Machine-learning estimates, not calculations

With ML-estimated r2SCAN+rVV10, we obtain for NbGe₂ (101̄1) (P6₂22) on top of Li₂S (111) (Fm3̄m) (remark: this method failed a lab check: work of separation) a work of separation of 0.6 J/m^2. Calculations on Al (100) (Fm3̄m) on top of TiTe₂ (0001) (P3̄m1) with ML-estimated r2SCAN+rVV10 yield a work of separation of 0.5 J/m^2. With ML-estimated r2SCAN+rVV10, we obtain for Fm-3m Rh(100) on P-6m2 MoC(11-20) a work of separation of 4.9 J/m^2. With ML-estimated r2SCAN+rVV10, we obtain for Pbam Ru5Si3(110) on Cmcm Sr2Ta2O7(010) (remark: this method failed a lab check: work of separation) a work of separation of 1.4 J/m^2. With ML-estimated r2SCAN+rVV10, we obtain for I4/mcm Mo2B(001) on Fm-3m Al(100) a work of separation of 4.5 J/m^2. With ML-estimated r2SCAN+rVV10, we obtain for Fd-3m YPt2(110) on F-43m BP(110) (remark: this method failed a lab check: work of separation) a work of separation of 2.7 J/m^2. Calculations on PtCoO₂ (011̄2) (R3̄m) on top of NdPO₄ (001) (P2₁/c) with ML-estimated r2SCAN+rVV10 (remark: this method failed a lab check: work of separation) yield a work of separation of 1 J/m^2. Calculations on MoO₂ (101) (P4₂/mnm) on top of Y₂C (0001) (R3̄m) with ML-estimated r2SCAN+rVV10 yield a work of separation of 3.4 J/m^2. Calculations on P42/mnm TaO2(101) on P-3m1 MgBe2N2(0001) with ML-estimated r2SCAN+rVV10 (remark: this method failed a lab check: work of separation) yield a work of separation of 1.3 J/m^2. Calculations on P-421c Pd4S(001) on Fd-3m La2Sn2O7(100) with ML-estimated r2SCAN+rVV10 (remark: this method failed a lab check: work of separation) yield a work of separation of 2 J/m^2. Calculations on SrSn (001) (Cmcm) on top of IrGe₄ (101̄0) (P3₁21) with ML-estimated r2SCAN+rVV10 yield a work of separation of 1.5 J/m^2. With ML-estimated r2SCAN+rVV10, we obtain for the Fe (110)/wolframite-type InTaO₄ (1̄11) interface (remark: this method failed a lab check: a work of adhesion's change between two substrates) a work of separation of 1.7 J/m^2.